Estimated by a model fitted to DFT

Calculations on Pm-3m Ba3SnO(100) on Cmc21 Ca3Ti2O7(100) with ML-r2SCAN+rVV10 (remark: this method failed a lab check: work of separation) yield a work of separation of 1.3 J/m².
With ML-r2SCAN+rVV10, we obtain for a film of rhombohedral Sb(01-15) on tetragonal Pt$_{3}$Ge(211) a work of separation of 1.8 J/m².
With ML-r2SCAN+rVV10, we obtain for Im-3m V(111) on Fm-3m Th(100) a work of separation of 3.2 J/m².
With ML-r2SCAN+rVV10, we obtain for a film of cubic NbN(100) on rhombohedral SmSI(0001) (remark: this method failed a lab check: work of separation) a work of separation of 0.5 J/m².